Na7Cd3Ga7Pb5Au7S29 (P-1, no. 2)
functional: ML-r2SCAN+rVV10 shifted to the HSE06 gap
n(0): 2.7

LiPdCl4 (P21/c, no. 14)
functional: ML-r2SCAN shifted to the HSE06 gap
n(0): 2.4